Formula & Space group & Case & Method & Remark & Transition level above valence band (0/-1) [eV] \\
\hline
Bi2TeSe2 & P-1 & Cd on Se's site & ML-HSE06 & further charges may be stable & 1.0 \\